Please note that all values here are machine-learned estimates of the indicated method's results, not actual calculations or measurements. Some random noise has been added.

Note that the estimated HSE06 defect-pair binding energy (all species neutral, positive for attraction) for Be at a site normally held by N in the first coordination shell of an extra Cu atom between lattice sites in orthorhombic Si2N2O is 3.4 eV.
The estimated HSE06 functional places the binding energy (energy released when two neutral defects form a neutral pair) for the first-neighbour pair formed by a single O atom replacing Se and Cr occupying one Mo site in monolayer MoSe2 at 0.35 eV.
If estimated HSE06 is used for a complex of the B_Be substitutional defect and interstitial Zr at nearest-neighbour separation in wurtzite BeO, the resulting pairing energy (isolated neutral defects minus neutral pair, positive if bound) is 1.3 eV.
The estimated HSE06 prediction for the neutral-state binding energy of InGaZnO4 (P2/m) with a single Si atom replacing Zn sitting right next to one Li atom in place of a host Ga atom is 4.08 eV.
For the 1NN complex of a single La atom replacing Ti with the Se-on-O substitution in tetragonal SrTiO3, the estimated HSE06 pair stabilization energy (energy saved by combining two neutral defects into a neutral complex) is 0.1 eV.
